crystal & space group & system & method & remark & result \\
\hline
amorphous antimony-selenium-sulfur (24 at.% Sb, 65 at.% Se and 11 at.% S) & - & - & ML-r2SCAN+D3 & a learned potential made the glass & formation energy per atom (ΔEf) -0.05 eV atom⁻¹ \\
Gd₃ThSeO₅ & P1 & - & ML-r2SCAN+rVV10 & without LO-TO splitting & ω_max(Γ) 548 cm^-1 \\
Hf₇SiO₁₆ & P1 & C_{O} & ML-HSE06 hybrid DFT & further charges may be stable & E(+/0) - E_VBM 3.00 eV \\
Ca2MnSi2O7 & P-421m & - & ML-r2SCAN+U and HSE06 & - & ion-clamped dielectric constant 2.76 \\
TiO2-terminated SrTiO₃ (001)–Ag (111) interface & - & - & ML-r2SCAN+rVV10 with HSE06 band edges & - & ΦBn 0.27 eV \\
Li₉Sb₂H₃S₃ & R-3m & - & ML-r2SCAN+rVV10 & - & effective mass (holes) 0.64 m0 \\
Pt2Ge on AlN(000-1) & - & - & ML-r2SCAN meta-GGA & - & specific interfacial energy 1.63 J m-2 \\
Ba0.5Sr0.5Zr0.5Ti0.5O3/LaScO3 on KTaO3(001) & - & - & an ML model of a dielectric-dependent hybrid + SOC & this method failed a lab check & band offset VBM(Ba₀.₅Sr₀.₅Zr₀.₅Ti₀.₅O₃) − VBM(LaScO₃) -0.16 eV \\
Cu2Ge & Fd-3m & - & ML-r2SCAN meta-GGA & - & plasma energy 7.10 eV \\
K₂Zr₃OF₁₂(10-14) & R-3m & from the bulk band edges & ML-r2SCAN meta-GGA & - & ionization potential (IP) 8.83 eV \\
TcRu₃ & Pmma & - & ML-HSE06 hybrid DFT & - & predicted bandgap energy 0.00 eV \\
amorphous Mo89Te11 oxide & - & - & ML-r2SCAN+rVV10 & a learned potential made the glass & formation energy per atom (E_form) -2.14 eV atom⁻¹ \\
Y₂Ag₂SiSn & P3m1 & neutral V_{Sn}, μ_Sn at the Sn-rich limit & ML-r2SCAN+rVV10 & - & formation enthalpy 3.19 eV \\
amorphous As29Sb11Ag52Se8 & - & - & ML-r2SCAN with HSE06's shift & a learned potential made the glass; this method failed a lab check & predicted Tauc optical gap 0.76 eV \\
Ba4Au4SeS3F4 & Cmme & (221) surface, from the bulk band edges & ML-HSE06 hybrid DFT & - & ionization potential (IP) 4.60 eV \\
Ca₃Cd₂Ge₃ & Cmcm & - & ML-r2SCAN meta-GGA & - & shear modulus μ 34.2 GPa \\